Surrogate-model predictions

According to ML-r2SCAN+rVV10, monoclinic Pd₇Se₂(001) on top of hexagonal WS₂(0001) (remark: this method failed a lab check: work of separation) has a work of separation W_sep of 0.63 J/m^2.

At the ML-r2SCAN+rVV10 level, trigonal SrZn₂P₂(0001) on top of cubic RbBr(100) shows a work of separation W_sep of 0.37 J/m^2.